formula & space group & case & method & remark & result \\
\hline
Ba1 Bi1 Nb1(1 1 2) & I4/mmm & - & ML-DFT-r2SCAN & - & workfunction 3.02 eV \\
PdH/CdZnTe$_{2}$ (110) interface & - & - & ML-r²SCAN with HSE06 band edges & this method failed a lab check & φ$_{Bn}$ 0.61 eV \\
Fe4 Hg2 Ti5(1 1 4) & I4/mmm & - & an ML model of the study of adsorption in HSE06+D4 (starting from r²SCAN's structures) & - & ΔE_Cl* (HSE06+D4) -2.71 eV \\
Be1 Fe2 Ho2 O7(1 1 1) & P4/m & - & ML-DFT-r2SCAN & - & surface energy 1.33 J/m2 \\
La1 N1 Rh2 Si2 & I4/mmm & - & ML-DFT-r2SCAN & - & bulk modulus B 182 GPa \\
Cs1 Mo3 Na2 O6 & P-3m1 & neutral oxygen-site vacancy ($\mathrm{V_{O}}$), oxygen chemical potential at its upper limit & ML-r²SCAN+U & - & formation enthalpy 5.32 eV \\
hexagonal ZnO (10-10)/tetragonal SnO$_{2}$ (110), lattice match 3 & - & - & ML-r²SCAN+rVV10 with HSE06 band edges & - & ΔE$_{v}$ (film relative to the substrate) 1.08 eV \\
Ti (0001) coating on SiO$_{2}$ (101) (α-cristobalite type) & - & - & ML-r²SCAN+rVV10 with HSE06 band edges & - & φ$_{Bn}$ 2.98 eV \\
KRbLiPO4 & P-1 & - & ML-r²SCAN+rVV10 & - & predicted electronic band gap 5.41 eV \\
O5 W2 Zn1 & R3m & - & ML-DFT-HSE06 & - & predicted electronic band gap 1.45 eV \\
Ba3 Cl1 O2 & P-3m1 & - & ML-DFT-r2SCAN & - & resistivity ρ at 300 K 62 uOhm cm \\
Tl3Rh on amorphous ZrO2 & - & - & ML-DFT-r2SCAN & a learned potential made the glass & unrelaxed work of adhesion 0.30 J/m2 \\